Predictions of a model fitted to DFT for known or invented materials (not calculations).

Calculations on TlGa<sub>3</sub>Te<sub>2</sub>Se<sub>4</sub> (I4<sub>1</sub>md, #109) with ML-B3LYP yield an electronic permittivity of 6.7.
Calculations on PrZr<sub>2</sub>F<sub>11</sub> (Ibam, #72) with ML-DFT (r2SCAN) yield an electronic permittivity of 2.3.
Calculations on BiCuBr<sub>4</sub> (I4<sub>1</sub>/a, #88) with ML-DFT (r2SCAN) yield an electronic permittivity by r2SCAN of 5.8.
Calculations on Cs<sub>2</sub>NiCl<sub>4</sub> (Pnma, #62) with ML-r²SCAN and r²SCAN+rVV10 yield an electronic permittivity of 2.8.
With ML-hybrid DFT (HSE06), we obtain for K<sub>2</sub>PuF<sub>7</sub> (C2/c, #15) an electronic permittivity of 2.4.
With ML-DFT (r2SCAN), we obtain for La<sub>4</sub>H<sub>6</sub>C<sub>4</sub>ClO (P-1, #2) an electronic permittivity by r2SCAN of 5.4.
Calculations on CaPdF<sub>5</sub> (P2<sub>1</sub>, #4) with ML-r²SCAN and HSE06 yield an electronic permittivity of 2.7.
Calculations on Ni<sub>3</sub>MoN<sub>4</sub> (Pmn2<sub>1</sub>, #31) with ML-DFT (r2SCAN) yield an electronic permittivity of 13.
Calculations on SnPb<sub>3</sub>SeS<sub>15</sub> (P2<sub>1</sub>/m, #11) with ML-DFT (r2SCAN) yield an electronic permittivity by r2SCAN of 8.0.
Calculations on CaBiCuSe<sub>3</sub> (P2<sub>1</sub>/m, #11) with ML-DFT (r2SCAN) yield an electronic permittivity by r2SCAN of 9.
Calculations on Rb<sub>2</sub>Sn(ClO<sub>3</sub>)<sub>6</sub> (R-3, #148) with ML-DFT (r2SCAN) yield an electronic permittivity of 2.6.
Calculations on MgInBr3 (R-3) with ML-r²SCAN and r²SCAN+rVV10 yield an electronic permittivity of 4.0.